# ML estimates for known or invented materials

| formula | space group | case | method | remark | result |
|---|---|---|---|---|---|
| amorphous Ti43La36Al21 oxide | - | - | ML-r2SCAN+rVV10 | a learned potential made the glass | density (d) 4.82 g/cm3 |
| BiCO | C2/m | (100) surface | ML-r2SCAN+rVV10 | - | surface energy γ 0.18 J/m^2 |
| Pt(100)/1L-PtTe₂ contact | - | - | ML-r2SCAN+rVV10 | - | Wad (unrelaxed) 2.09 J/m^2 |
| Cu/β-Ga₂O₃(001) | - | - | ML-r2SCAN with HSE06 band edges | this method failed a lab check | electron barrier height 1.26 eV |
| C₂H₅BrN₆PbS | P2₁/c | N/S site exchange, charge: 0 | ML-r2SCAN+rVV10 | - | formation energy of a close antisite pair 1.57 eV |
| Sc₅AsTe₅(0 0 1) | Cm | - | ML-DFT-r2SCAN | - | surface energy γ 0.43 J/m^2 |
| amorphous Fe80B14Zr6 | - | - | ML-DFT-r2SCAN | a learned potential made the glass; the modulus is about 15% above a fully relaxed glass's | Young's modulus E 151 GPa |
| amorphous Cu72Si28 oxide | - | - | ML-r2SCAN+rVV10 | a learned potential made the glass | Young's modulus E 69 GPa |